Machine-learning estimates, not calculations

Formula & Method & Remark & W$_{sep}$ [J/m²] \\
\hline
WC(10$\bar{1}$0) [P$\bar{6}$m2]/FeNi$_3$(100) [Pm$\bar{3}$m] interface & ML-r2SCAN+rVV10 & - & 5.23 \\
Ti$_5$Si$_3$(0001) [P6$_3$/mcm]/YGa$_2$(11$\bar{2}$0) [P6/mmm] interface & ML-r2SCAN+rVV10 & - & 2.99 \\
P-62m CaP(10-10) on Pnma LaRhO3(001) & ML-r2SCAN+rVV10 & - & 2.52 \\
C2/m TaSb2(001) on Pnnm CuSe2(001) & ML-r2SCAN+rVV10 & - & 2.76 \\
Ta$_2$Si(112) [I4/mcm]/SnSe$_2$(0001) [P$\bar{3}$m1] interface & ML-r2SCAN+rVV10 & this method failed a lab check: work of separation & 2.99 \\
ScRh$_3$(111) [Pm$\bar{3}$m]/InSb(111)A [F$\bar{4}$3m] interface & ML-r2SCAN+rVV10 & this method failed a lab check: work of separation & 2.38 \\
Zn$_3$P$_2$(001) [P4$_2$/nmc]/SrO(100) [Fm$\bar{3}$m] interface & ML-r2SCAN+rVV10 & - & 0.78 \\
TaGe$_2$(10$\bar{1}$1) [P6$_2$22]/Er(10$\bar{1}$0) [P6$_3$/mmc] interface & ML-r2SCAN+rVV10 & - & 3.33 \\
C2/m Ni3Sn4(100) on R-3c Al2O3(11-23) & ML-r2SCAN+rVV10 & this method failed a lab check: work of separation & 1.45 \\
Pm-3m Ti3AlC(110) on Pnnm RuSb2(010) & ML-r2SCAN+rVV10 & this method failed a lab check: work of separation & 2.96 \\
Nb$_3$B$_2$(111) [P4/mbm]/SrS(100) [Fm$\bar{3}$m] interface & ML-r2SCAN+rVV10 & this method failed a lab check: work of separation & 1.59 \\
YPt$_2$(111) [Fd$\bar{3}$m]/Y$_2$C(0001) [R$\bar{3}$m] interface & ML-r2SCAN+rVV10 & - & 3.49 \\
P4/mmm TiAlN2(001) [rock salt (100)] on P63/mmc Hf2S(0001) & ML-r2SCAN+rVV10 & - & 3.25 \\
RuAl(110) on TaB(101) (CrB structure) & ML-r2SCAN+rVV10 & this method has passed no lab check, and failed one on pairs that react & 4.1 \\
SrGa$_4$(112) [I4/mmm]/HfSiS(001) [P4/nmm] interface & ML-r2SCAN+rVV10 & - & 0.54 \\
Fm-3m Co2FeAl(111) on I4/mmm Sr4P2O(110) & ML-r2SCAN+rVV10 & this method failed a lab check: work of separation & 1.38 \\